Q: What does ML-r2SCAN give for NbZr4C4 (C2/m, #12)?
A: The resistivity at 300 K is 25.8 μΩ cm.

Task: estimate the ML-r2SCAN+rVV10 result for the (110) surface of C4H6AgN3 (Pna21).
Answer: surface energy 0.23 J/m²

Q: What does ML-r2SCAN+rVV10 give for WZnO4(100) surface (P2/c, #13)?
A: The surface energy is 0.95 J/m².

Task: estimate the ML-r2SCAN result for AlZnRuNi (F-43m, #216).
Answer: bulk modulus 197 GPa

Q: What does ML-r2SCAN+U and HSE06 give for P3O2F4 (P4_2/mnm, #136)?
A: The electronic permittivity is 2.49.

Q: What does ML-r2SCAN+rVV10 with HSE06 band edges give for the AgInO2 (01-12) (R-3m)/LiTa3O8 (110) (C2/c) interface?
A: The valence offset (film less substrate) is 2.00 eV.

Task: estimate the ML-r2SCAN+rVV10 with HSE06 band edges result for nitrogen on the antimony site in Ga4Sb3As (P-43m, #215) (Δμ at the growth limit of lowest defect ΔH_f) (remark: further charges may be stable).
Answer: formation energy with Fermi level in mid gap 2.05 eV

Q: What does ML-HSE06 on a learned potential's paths give for barium vacancy diffusion in Ta2BaO6 (C222_1, #20) (ion charge: 2, path: the easiest)?
A: The migration barrier is 2.10 eV.